Estimates, from a fitted model

Columns: ML-estimated band gap [eV]; ML-estimated high-frequency dielectric constant; ML-estimated rigidity modulus [gigapascals]; ML-estimated bulk modulus [GPa]; ML-estimated nanoindentation hardness [GPa]
RbDyHgTe3 | 1.64 7.3 13 22.8 1.08
P1.96Si0.04Se5 | 2.07 7.0 9 14.3 0.95
In1.01Cu1.08Se1.92 | 1.02 7.9 22 55 2.13
Na2In2Si0.8Sn0.2Se6 | 2.49 5.1 10 22.7 1.72
Cs1.7K0.3ZnBi2S5 | 1.72 5.9 14 23.7 1.28
HNi2AlO4 | 3.61 3.7 90 150 9.4
CsAlSnS4 | 3.15 4.1 11 18.0 1.66
KAl(CN)4 | 7.31 2.1 5.5 14.0 1.63
Zn0.94Co0.06O | 3.32 3.8 45 143 5.1
CdSe0.27Te0.73 | 1.40 6.9 15 44.6 0.71
Mg2IN | 3.29 5.0 39 66 4.06
Cs2SiS4 | 3.33 3.7 7.5 14.9 1.17
ordered Cs0.5Li1.5Se (C2/m) | 3.52 3.9 16 24.0 1.32
Tl0.04Cs1.96Te2 | 1.49 5.2 8 14.6 0.73
Pr0.1Ca0.9MnO3 | 1.46 6.9 100 181 10.4
SrB5.82Ni0.18 | 1.04 8 110 163 27.9